hexagonal LaGa2(10-12) with a rock-salt KF(100) overlayer
functional: ML-r2SCAN+rVV10
remark: this method failed a lab check
work of separation (WoS): 0.64 J m-2

La2UBi2Pb4Se12 (space group Cc)
functional: ML-hybrid DFT (HSE06)
estimated bandgap energy: 1.77 eV

TaHfC2O8 (space group No. 136), (110)-oriented surface, from the bulk band edges
functional: ML-DFT (r2SCAN)
ionisation energy: 6.62 eV

a-Te-Ga-S (26 at.% Ga and 12 at.% S, balance Te)
functional: ML-r2SCAN+D3
remark: a learned potential made the glass
ΔE_f: -0.19 eV per atom